{"formula": "Nb2P4S5O10", "sg": "P1", "case": "(11-1) surface", "xc": "ML-r2SCAN", "surface energy [J/m2]": 0.19}
{"formula": "monolayer h-BN on Pd(110)", "xc": "ML-r2SCAN+rVV10", "unrelaxed work of separation [J/m²]": 0.74}
{"formula": "Mo3Ti4", "sg": "P63/m", "xc": "ML-r2SCAN", "mean linear thermal expansion at 300 K [ppm/K]": 6.6}
{"formula": "ordered Ba₀.₅Sr₀.₅O₂", "sg": "P4/mmm", "case": "Sr vacancy diffusion, ion charge: 2, path: the easiest", "xc": "ML-HSE06 on a learned potential's paths", "migration barrier [eV]": 1.33}
{"formula": "Cs2K6Li36Te23", "sg": "P-3", "xc": "ML-r2SCAN", "hole mass [m_e]": 1.21}
{"formula": "monolayer SnSe on Ag(111)", "xc": "ML-r2SCAN+rVV10", "unrelaxed work of separation [J/m²]": 0.88}
{"formula": "MgSc₂Zr₄O₁₂", "sg": "P1̄", "xc": "an ML model of an optimally tuned hybrid with spin-orbit coupling", "predicted band gap [eV]": 6.33}
{"formula": "BaSr5Al9Cu4", "sg": "I4/mmm", "xc": "ML-r2SCAN, from the Fermi surface", "mean plasma frequency [eV]": 2.63}
{"formula": "InGaAs (In fraction 0.6875)/ZnS₀.₃₇₅Se₀.₃₁₂₅Te₀.₃₁₂₅ heterostructure, strained to InAs (001)", "xc": "ML-HSE06 + SOC", "remark": "this method failed a lab check", "hole barrier from the first layer into the second [eV]": 0.33}
{"formula": "Cs₂PbGe", "sg": "Ibca", "xc": "ML-r2SCAN", "predicted band gap [eV]": 0.93}
{"formula": "CeRuPtP₂", "sg": "P4/nmm", "xc": "ML-r2SCAN", "shear modulus [GPa]": 79}
{"formula": "Mg₂Nb₂O₇", "sg": "C2/m", "xc": "ML-r2SCAN", "electronic permittivity": 3.65}